Rough figures, taken from calculations and perturbed at random.

We report the approximate hybrid DFT (HSE06) Ec − ε(+2/0) for P on C's site next to P on Si's site in 4H-SiC (P63mc) as 1.0 eV.
The ε(0/-1) − Ev obtained with approximate PBE0 for a nearest-neighbor Va(B)–Be(B) pair in BN (No. 216) (remark: Be_B–v_B can rearrange into a lower defect) is about 1.06 eV.
Going by approximate DFT (r2SCAN), the ε(0/-2) − Ev for a nearest-neighbor P(Si)–P(Si) pair in Si2N2O (No. 36) should be 5.23 eV.
For Li hopping between interstitial positions in bulk 2H-WS2 (+1 charge state), we find the approximate hybrid DFT (HSE06) barrier to migration along the (0 0 1) plane to be 0.95 eV.
The approximate hybrid DFT (HSE06) prediction for the ε(-1/-2) − Ev of Mg on B's site next to a vacancy of B in h-BN (P63/mmc) (remark: Mg_B–v_B(-1) has rearranged away from the named sites; Mg_B–v_B(-2) may not be converged; Mg_B–v_B can rearrange into a lower defect) is about 3.0 eV.
If you need the metastable Ec − ε(0/-1) for a nearest-neighbor Si(B)–C(N) pair in h-BN, approximate hybrid DFT (HSE06) gives 0.8 eV.
What does approximate hybrid DFT (HSE06) give for the barrier to long-range migration in three dimensions of vanadium hopping between interstitial positions in zinc-blende ZnTe (neutral, unpaired electrons: 3) (remark: The search reached its limit of time before it had tried every likely hop, so a lower path is likelier than usual; In r2SCAN, at the highest saddle, a mostly filled level lies 0.31 eV above the host's conduction edge, so with that method's gap the defect may not hold this charge there; If the spin changes on the way, to 5 unpaired electrons, the barrier in r2SCAN could be as low as 0.73 eV; If the spin changes on the way, to 5 unpaired electrons, the barrier in HSE06 could be as low as 0.82 eV)? about 1.1 eV.
The approximate hybrid DFT (HSE06) prediction for the energy to transfer the dopant from the GaN interior to the interface of AlN on GaN(0001) with H incorporated interstitially at the interface (2.85×10¹⁴ per cm²) is -0.2 eV.
We report the approximate PBE0 ε(+6/+5) − Ev for N on O's site next to Ta on Hf's site in monoclinic HfO2 (P21/c) (remark: N_O–Ta_Hf(+6) has rearranged away from the named sites; N_O–Ta_Hf(+6) may not be converged; the host may rearrange around N_O–Ta_Hf(+5)) as 0.6 eV.
Method: approximate hybrid DFT (HSE06); property: binding energy for neutral defects (positive = bound); structure: a nearest-neighbor Cu(i)–S(O) pair in monoclinic HfO2 (remark: a level of S_O–Cu_i may be missing); value: 0.22 eV.
In the case of Ga in place of Ge or Si at the interface of Si0.5Ge0.5 on Si(111) (1.95×10¹⁴ per cm²) (remark: the alloy is an ordered stand-in), the E(impurity in Si0.5Ge0.5) − E(impurity in Si) from approximate hybrid DFT (HSE06) is -0.47 eV.
The entry for an Al3Mo electrode on a-HfO2 (remark: a learned potential made the glass) records the approximate DFT (r2SCAN) work of separation W_sep without relaxation as 1.82 J/m^2.
For the energy to transfer the dopant from the In0.5Ga0.5P interior to the interface for Te substituting for As or P at the In0.5Ga0.5P/GaAs(001) interface (1.56×10¹⁴ per cm²), the approximate hybrid DFT (HSE06) value is about 0.0 eV.
We consider F(O) in HfSiO4 (No. 141), for which the approximate hybrid DFT (HSE06) metastable ε(+1/0) − Ev is about 6.6 eV.
Estimated p-type barrier height for P4/mcc TaTe4(100) on P21/c Ba3As14(001) (remark: this method failed a lab check: a barrier's change between two metals on one substrate) (approximate r2SCAN+rVV10 with HSE06 band edges): 1.45 eV.
